{"formula": "Cu(001) bonded to ilmenite-type ZnTiO3(10−14)", "xc": "ML-r²SCAN+rVV10 with HSE06 band edges", "electron Schottky barrier [eV]": 1.30}